# A fitted model's guesses for possibly hypothetical materials

[ML-BEEF-vdW, on RPBE's structures] Zr3Ru2Ag (space group P4/mmm), (112) surface: E_ads(O) from BEEF-vdW = -2.57 eV
[an ML model of the study of adsorption in HSE06+D4 (starting from r²SCAN's structures)] CsCuO (space group P21/c), (100) surface: O adsorption energy (HSE06+D4) = 1.64 eV
[an ML model of the study of adsorption in HSE06+D4 (starting from r²SCAN's structures)] CuNiSi2(001) surface (space group P-4m2): S adsorption energy (HSE06+D4) = -1.15 eV
[ML-RPBE] InPd7(111) surface (space group Fm-3m): ΔE_ads(CO) at the RPBE level = -1.64 eV
[ML-r²SCAN] InHf4Sc(041) surface (space group Cmmm): fluorine adsorption energy calculated with the r²SCAN functional = -3.01 eV
[ML-r²SCAN] MoNbZnC (space group P-6m2), (10-10) surface: oxygen adsorption energy calculated with the r²SCAN functional = -2.06 eV
[an ML model of the study of adsorption in HSE06+D4 (starting from r²SCAN's structures)] Au4Si(100) surface (space group Im-3m): OH adsorption energy (HSE06+D4) = -0.43 eV
[ML-RPBE] Sn6LaSr(01-12) surface (space group R-3m): E_ad of O using RPBE = -0.34 eV
[ML-r²SCAN] UTe2O9(110) surface (space group P-1): OOH adsorption energy using the regularized-restored SCAN (r²SCAN) functional = 4.20 eV
[ML-r²SCAN] IrCaH3(110) surface (space group Pm-3m): hydrogen adsorption energy calculated with the r²SCAN functional = -0.61 eV
[ML-r²SCAN] VBeO2 (space group Pna21), (100) surface: H2O adsorption energy using the regularized-restored SCAN (r²SCAN) functional = -1.08 eV
[ML-r²SCAN] Ni15Al4Ti(110) surface (space group P1): nitrogen adsorption energy calculated with the r²SCAN functional = -1.02 eV
[an ML model of the study of adsorption in HSE06+D4 (starting from r²SCAN+rVV10's structures)] AuV4La(111) surface (space group F-43m): S adsorption energy (HSE06+D4) = -3.66 eV
[ML-RPBE] SnInAg5(101) surface (space group P21/m): E_ad of C using RPBE = 4.30 eV
[ML-RPBE] Cr2NbO3(221) surface (space group P4/mmm): E_ad of H using RPBE = -0.61 eV
[ML-r²SCAN] Ru2Ga3Sc10Hf5(221) surface (space group P42/mnm): fluorine adsorption energy calculated with the r²SCAN functional = -3.36 eV
[ML-BEEF-vdW, on RPBE's structures] SiNi3Ge2Rh6(101) surface (space group P42/mmc): OOH adsorption energy (BEEF-vdW) = 3.15 eV
[an ML model of the study of adsorption in HSE06+D4 (starting from r²SCAN's structures)] CoPd3Ge4 (space group P21/m), (012) surface: O adsorption energy (HSE06+D4) = 0.49 eV
[ML-RPBE] AgCo3S6 (space group R-3), (0001) surface: E_ad of S using RPBE = 0.46 eV
[an ML model of the study of adsorption in HSE06+D4 (starting from r²SCAN+rVV10's structures)] Ga5Mn6(023) surface (space group C2/m): S adsorption energy (HSE06+D4) = -2.13 eV
[ML-r²SCAN] MgTiPdZn (space group F-43m), (311) surface: oxygen adsorption energy calculated with the r²SCAN functional = -2.76 eV
[ML-RPBE] SnPtBa(11-21) surface (space group P-62m): E_ad of H using RPBE = -0.25 eV
[ML-RPBE] Hf4SiN2 (space group C2/m), (001) surface: E_ad of N using RPBE = -2.55 eV
[ML-RPBE] PtCaGe(10-1) surface (space group Pnma): E_ad of H using RPBE = -0.23 eV
[ML-r²SCAN] AgZr6Te2(20-21) surface (space group P-62m): oxygen adsorption energy calculated with the r²SCAN functional = -3.56 eV
[an ML model of the study of adsorption in HSE06 (starting from r²SCAN's structures)] Bi2Ni3S2(110) surface (space group I213): HSE06 adsorption energy of S = -0.98 eV
[an ML model of the study of adsorption in HSE06 (starting from r²SCAN's structures)] Co11S4 (space group C2/m), (001) surface: E_ads of OH (HSE06) = 0.53 eV
[ML-RPBE] ScMoGe (space group I4/mmm), (112) surface: E_ad of H using RPBE = -1.00 eV
[an ML model of the study of adsorption in HSE06 (starting from r²SCAN's structures)] GaB26As27(001) surface (space group I-4m2): E_ads of CO (HSE06) = -1.09 eV
[ML-r²SCAN] SnAu2S3(021) surface (space group Cc): hydrogen adsorption energy calculated with the r²SCAN functional = -0.16 eV
[ML-RPBE] Ba3Cd4Sn4 (space group Immm), (121) surface: E_ad of N using RPBE = 0.82 eV
[an ML model of the study of adsorption in HSE06+D4 (starting from r²SCAN+rVV10's structures)] Ca10S19(001) surface (space group P42/n): S adsorption energy (HSE06+D4) = 0.00 eV